Surrogate-model predictions

Crystal & Theory & Remark & W$_{sep}$ [J m-2] \\
\hline
IrSi(011) covered by Ag(111) & ML-r²SCAN+rVV10 & this method has passed no lab check, and failed one on pairs that react & 2.2 \\
Cu$_3$Sn(001) (Pmmn)/Sr$_2$Nb$_5$O$_9$(001) (P4/mmm) interface & ML-r²SCAN+rVV10 & - & 1.24 \\
P63/mmc Ta2GaC(0001) on C2/c ZnSiO3(100) & ML-r²SCAN+rVV10 & this method failed a lab check: work of separation & 2.52 \\
CoAl(111) (Pm$\bar{3}$m)/Zr$_5$Te$_6$(10$\bar{1}$0) (P$\bar{3}$m1) interface & ML-r²SCAN+rVV10 & - & 3.34 \\
Pnma BaCu2S2(100) on Fm-3m CaSe(100) & ML-r²SCAN+rVV10 & - & 0.99 \\
F-43m SiC(111)B on P63/mmc GaS(0001) & ML-r²SCAN+rVV10 & - & 0.48 \\
V$_3$Sb(100) (Pm$\bar{3}$n)/NaI(100) (Fm$\bar{3}$m) interface & ML-r²SCAN+rVV10 & this method failed a lab check: work of separation & 0.47 \\
Pm-3m PrB6(111) on P-3m1 SnS2(0001) & ML-r²SCAN+rVV10 & this method failed a lab check: work of separation & 0.52 \\